Approximate values: calculated results with some random noise added.

Q: What is the approximate r2SCAN bulk-to-interface segregation energy ΔE_seg (Si0.75Ge0.25 bulk reference) for Cu in an interfacial interstitial site of the Si-on-Si0.75Ge0.25(001) heterostructure (2D concentration of 0.83×10¹⁴ atoms per cm²) (remark: the alloy is an ordered stand-in)? A: -0.04 eV.
Within approximate r2SCAN, the impurity energy at the interface relative to the Si interior for substitutional Pb on the Si site at the GaP/Si(001) interface (2D concentration of 0.84×10¹⁴ atoms per cm²) comes to 0.0 eV.
This section concerns interstitial F at the AlAs/GaAs(001) interface (2D concentration of 0.78×10¹⁴ atoms per cm²), whose bulk-to-interface segregation energy ΔE_seg (AlAs bulk reference) in approximate r2SCAN is -0.18 eV.
The bulk-to-interface segregation energy ΔE_seg (In0.5Al0.5As bulk reference) that approximate HSE06 assigns to phosphorus substituted for arsenic at the interface of In0.5Al0.5As grown on In0.5Ga0.5As(001) (2D concentration of 1.44×10¹⁴ atoms per cm²) is -0.02 eV.
In the case of Ge replacing Al, Ga or In at the interface of In0.5Al0.5As grown on (001) In0.5Ga0.5As (2D concentration of 0.72×10¹⁴ atoms per cm²), the bulk-to-interface segregation energy ΔE_seg (In0.5Al0.5As bulk reference) from approximate r2SCAN is about -0.2 eV.
Within the approximate HSE06 approximation, the bulk-to-interface segregation energy ΔE_seg (Al0.5Ga0.5As bulk reference) for Si in place of Al or Ga at the interface of Al0.5Ga0.5As on GaAs(001) (1.56×10¹⁴ per cm²) takes the value about -0.04 eV.
The approximate HSE06 functional places the bulk-to-interface segregation energy ΔE_seg (GaAs bulk reference) for S substituting for As or P at the In0.5Ga0.5P/GaAs(001) interface (2D concentration of 1.56×10¹⁴ atoms per cm²) at -0.2 eV.
In the approximate HSE06 description of N in place of As or P at the interface of In0.5Ga0.5As on InP(001) (1.43×10¹⁴ per cm²), the bulk-to-interface segregation energy ΔE_seg (InP bulk reference) is about 0.0 eV.
